A fitted model's guesses for possibly hypothetical materials (not first-principles results):

Within ML-r2SCAN, tetragonal TaNi2Au4F5 [P-42m] is found to have an energy of formation of -1.45 eV/atom.

Within ML-r2SCAN, orthorhombic YMn4In [Cmmm] is found to have a shear modulus of 47.2 GPa.

hexagonal K18BiP5 [P-6m2] was studied in ML-r²SCAN+rVV10, where its hole mass equals 5.2 m_e.

Within ML-HSE06, the (101) surface of orthorhombic KAgSe [Pnma] (from the bulk band edges) is found to have an ionization energy of 4.16 eV.

The (010) surface of orthorhombic thallium iodate (TlIO3) [Pnma] was studied in ML-r2SCAN, where its ionization energy equals 6.00 eV.

Within ML-HSE06, Ni15Se4S6F10 [P21/c] is found to have an electronic permittivity of 6.15.

Within ML-r2SCAN, Zr–Mn–Ta–Mo glass (44 at.% Zr, 31 at.% Mn, 16 at.% Ta and 9 at.% Mo) (remark: a learned potential made the glass; the modulus is about 15% above a fully relaxed glass's) is found to have a Young's modulus of 82 GPa.

Within ML-r2SCAN, cubic Sr(VF6)2 [Pm-3m] is found to have a mean electron mass of 12.6 m_e.

Within ML-r2SCAN, CaCoB4 [Pbam] is found to have an energy of formation of -0.37 eV/atom.

the interface between LaGa2 and InAlP2(110) was studied in ML-r2SCAN, where its interface energy equals 0.02 J/m².

Within ML-r²SCAN+D3, Ge–Sb–Te glass (17 at.% Ge, 23 at.% Sb and 60 at.% Te) (remark: a learned potential made the glass) is found to have a predicted gap without tail states of 0.95 eV.

orthorhombic WRh2 [Pnma] was studied in ML-r²SCAN, from the Fermi surface, where its mean plasma frequency equals 3.03 eV.